Machine-learning estimates, not calculations

We ran ML-estimated r2SCAN+rVV10 on trigonal Ti6O(0001) on a hexagonal C(0001) substrate and found that its interfacial work of separation is 1.94 J m⁻².